Read every value below as a machine-learned estimate of what the stated method would give, not as a calculation or measurement. Some random noise has been added.

For reference, the ML-estimated HSE06 hybrid DFT capture energy (drop in energy on adding one neutral interstitial to the neutral cluster) for an extra Fe atom between lattice sites attached to a vacancy decorated with three P on adjacent substitutional sites in diamond cubic Si (Fd-3m) is 3.17 eV.
For Ti at an interstitial site attached to a vacancy with four S on neighbouring lattice sites in α-germanium, the trapping energy (energy released when the neutral cluster binds one more neutral interstitial) expected from ML-estimated HSE06 hybrid DFT is 1.91 eV.
Property: incremental binding energy (separate cluster and interstitial minus the combined complex, all neutral); system: the complex formed when one F atom in an interstitial position joins a monovacancy with three Mg substituted in its first shell in silicon-I; ML-estimated HSE06 hybrid DFT value: 3.5 eV.
For the pair binding energy for neutral pair from neutral constituents (positive means attraction) of the S–N complex (S(Ge)–N(Ge)) in diamond-cubic Ge (Fd-3m), ML-estimated HSE06 hybrid DFT yields 2.09 eV.
ML-estimated HSE06 hybrid DFT binding energy (positive if they attract) (between neutral defects) for Au in an interstitial position neighboring a Sc dopant on a Ge site (Au_i–Sc_Ge) in zinc-blende Si0.5Ge0.5 (F-43m, an ordered alloy): about 3.0 eV.
The value we adopt for the ML-estimated HSE06 hybrid DFT association energy for neutral pair from neutral constituents (> 0 is attractive) of a sodium–arsenic defect pair (Na_Ge–As_Si) in zinc-blende Si0.5Ge0.5 (#216, ordered alloy) is 1.99 eV.
Based on ML-estimated HSE06 hybrid DFT, the vacancy-dopant cluster binding energy (amount by which the neutral cluster lies below all its isolated neutral parts) for a single Se3InV defect in diamond-cubic Ge (Fd-3m) is estimated at 6.6 eV.
With ML-estimated HSE06 hybrid DFT, the E_b (neutral defects, > 0 is attractive) for Pt on Ge's site next to Ta on Ge's site in zinc-blende SiGe (F-43m, an ordered alloy) is 1.7 eV.
Note on the dopant-decorated vacancy Al2In2V in Ge: full dissociation energy (cost of separating the cluster into a vacancy and individual dopants, all neutral) with ML-estimated HSE06 hybrid DFT is 3.0 eV.
Here the complex binding energy for neutral defects (isolated defects minus complex) for Bi on Ge's site next to Ru on Si's site in zinc-blende SiGe (F-43m, an ordered alloy) is given by ML-estimated HSE06 hybrid DFT as 1.51 eV.
Q: What is the ML-estimated HSE06 hybrid DFT association energy for neutral pair from neutral constituents (> 0 is attractive) for a nearest-neighbor P_{Si}–S_{Si} pair in zinc-blende Si0.5Ge0.5 (ordered alloy)? A: about 0.53 eV.
Based on ML-estimated HSE06 hybrid DFT, the overall binding energy for a complex of one vacancy and three Te and one Bi on adjoining lattice sites in diamond-cubic Ge (Fd-3m, #227) (remark: all defects neutral) is estimated at about 8.5 eV.
For the vacancy-dopant cluster binding energy (amount by which the neutral cluster lies below all its isolated neutral parts) of a vacant site bordered by one Ga and three As in substitutional positions in Si-I, ML-estimated HSE06 hybrid DFT yields 6.77 eV.
At the ML-estimated HSE06 hybrid DFT level, the binding energy E_b for neutral pair from neutral constituents (energy cost of separating the pair) for a defect pair of a substitutional magnesium atom and a substitutional nickel atom (Mg_Ge–Ni_Ge) in diamond-cubic germanium is 1.2 eV.
At the ML-estimated HSE06 hybrid DFT level, the sequential binding energy (energy with which the preformed neutral cluster holds one further neutral interstitial) for one Ti atom in an interstitial position added to a monovacancy with one As substituted in its first shell in diamond-cubic Ge (Fd-3m, #227) is about 3.36 eV.
In this work, the binding energy (positive if they attract) (between neutral defects) for Hf on Ge's site next to interstitial Na in zinc-blende SiGe (F-43m, an ordered alloy) at the ML-estimated HSE06 hybrid DFT level is about 0.7 eV.
The short answer is that the ML-estimated HSE06 hybrid DFT pairing energy for neutral pair from neutral constituents (energy released on pairing) for the $\mathrm{Nb_{i}}$–$\mathrm{Y_{Si}}$ pair in diamond cubic Si (Fd$\bar{3}$m, #227) is about 2.5 eV.
